Surrogate-model predictions for real and hypothetical materials

Compound; Space group; System; Method; Remark; Result
CrTe₅(100) surface; Cmcm; -; ML-r2SCAN+D4; -; work function 4.86 eV
R-3m Sr3P2O8(01-12) on P2/c ScNbO4(110), fit 2; -; -; ML-r2SCAN+rVV10; this method failed a lab check; work of separation W_sep 1.19 J m-2
amorphous Cu96Co4 oxide; -; -; ML-DFT (r2SCAN); a learned potential made the glass; static relative permittivity ε_r 13.7
CaSc7; Fm-3m; -; ML-DFT (r2SCAN); -; Drude plasma energy ħΩ_p 2.03 eV
titanium nitride (001) on top of Mg-terminated potassium magnesium fluoride (001); -; -; ML-r2SCAN+rVV10 with HSE06 band edges; -; n-type Schottky barrier 2.86 eV
monolayer antimonene in contact with niobium carbide (100); -; -; ML-r2SCAN+rVV10 with HSE06 band edges; this method failed a lab check; n-type Schottky barrier 0.43 eV
Cu2Ti8O17; P-1; (001) surface, from the bulk band edges; ML-DFT (r2SCAN); -; valence band maximum below the vacuum level 5.69 eV
silicon yttrium strontium oxynitride glass (Y/(Si+Y+Sr) = 0.41, Sr/(Si+Y+Sr) = 0.07, N/(N+O) = 0.34); -; -; an ML model of a learned potential; -; ρ 4.00 g/cc
Hf₀.₉₂Mg₀.₀₈O₁.₉₂ glass; -; -; ML-r2SCAN+rVV10; a learned potential made the glass; Young's modulus 151 GPa
AlRh₂Zr₂; P4/mbm; -; ML-DFT (r2SCAN); -; Drude plasma energy ħΩ_p 3.94 eV
bilayer CrO₂F₂; -; -; ML-r2SCAN+rVV10; this method failed a lab check; ideal work of separation 0.248 J m-2
Rb2HgS2; Ibam; -; ML-r2SCAN+rVV10 and HSE06; -; low-frequency dielectric constant 8.7
C₁₂H₉ClN₄OS; P-1; Al on the C site (Al_{C}); ML-r2SCAN with HSE06 band edges; further charges may be stable; (-1/0) CTL above the VBM 2.17 eV
Zn3La(CN2)2F5; Cm; F migration by the interstitial mechanism, charge: -1, path: the easiest; ML-r2SCAN on a learned potential's paths; -; migration barrier E_m 0.33 eV
Ni₂In₃ on top of aluminum phosphide (001); -; -; ML-DFT (r2SCAN); -; interfacial energy per unit area (γ_int) 1.11 J m-2
S₃SeW₂; P-6m2; S self-interstitial (Sᵢ); ML-DD-RSH-CAM; further charges may be stable; (0/+1) CTL above the VBM 0.06 eV